Approximate values from a learned model for real and hypothetical materials (not first-principles results)

[ML-r²SCAN+rVV10 with HSE06 band edges] ZnAs(100) grown on ZnP2(001): valence offset (film less substrate) = 0.71 eV
[ML-r²SCAN+rVV10 with HSE06 band edges] CaZn2P2(0001) grown on cubic ZrO2(111): valence offset (film less substrate) = 3.79 eV
[ML-r²SCAN+rVV10 with HSE06 band edges] AlP(110) grown on AgLaOS(102): valence offset (film less substrate) = 0.31 eV
[ML-r²SCAN+rVV10 with HSE06 band edges] NaYS2(10-14) grown on Bi2OS2(001): valence offset (film less substrate) = -0.58 eV
[ML-r²SCAN+rVV10 with HSE06 band edges] NdSe2(100) grown on cubic GaN(110) (remark: 4f levels left out): valence offset (film less substrate) = 1.48 eV
[ML-r²SCAN+rVV10 with HSE06 band edges] R-3 ZnPtF6(01-12) on I41/amd CaCrO4(110): valence offset (film less substrate) = -0.27 eV
[ML-r²SCAN+rVV10 with HSE06 band edges] WS2(0001) grown on Cd2GeAs4(100): valence offset (film less substrate) = -0.48 eV
[ML-r²SCAN+rVV10 with HSE06 band edges] Na2PtO2(011) grown on cubic SrHfO3(110): valence offset (film less substrate) = 1.91 eV
[ML-r²SCAN+rVV10 with HSE06 band edges] CuScO2(11-22) grown on GaAs(110): valence offset (film less substrate) = -1.08 eV
[ML-r²SCAN+rVV10 with HSE06 band edges] CaS(100) grown on K2PdCl4(100): valence offset (film less substrate) = 1.34 eV
[ML-r²SCAN+rVV10 with HSE06 band edges] Li3P(0001) grown on CuAlS2(110), coincidence cell 2: valence offset (film less substrate) = 1.01 eV
[ML-r²SCAN+rVV10 with HSE06 band edges] ZnAl2O4(100) grown on NdPdBi(110) (remark: 4f levels left out): valence offset (film less substrate) = -4.23 eV